Surrogate-model predictions

monoclinic HfO2, nearest-neighbor pair of P substituting for Hf and Mg in place of one Hf atom by ML-HSE06 (remark: shallow levels aren't counted) → transition level above valence band (-1/-3) 4.46 eV
θ-Al2O3 (space group C2/m, monoclinic), pair made of interstitial nitrogen and interstitial vanadium by surrogate DFT-HSE06 (remark: shallow levels aren't counted) → transition level (4+/3+) above E_v 0.07 eV
HfZrO4 (space group Pc), Mg_Hf-Mn_Zr complex, an ordered alloy by ML-estimated HSE06 (remark: shallow levels aren't counted) → energy of the -2/-3 transition above the valence band top 2.3 eV
4H-SiC, S on the Si site next to a Cr atom at an interstitial site by ML-estimated HSE06 (remark: shallow levels aren't counted) → 0/-1 charge-state transition energy above the VBM 3.04 eV
monoclinic ZrO2, nearest-neighbor pair of an O_i interstitial and a P atom occupying an O site by ML-predicted HSE06 (remark: shallow levels aren't counted) → +7/+5 level relative to the VBM 0.6 eV
alpha-quartz SiO2 (space group P3221), scandium replacing a silicon atom next to a Sn_Si substitution by surrogate HSE06 (remark: shallow levels aren't counted) → ε(+1/0) above the valence band maximum 0.49 eV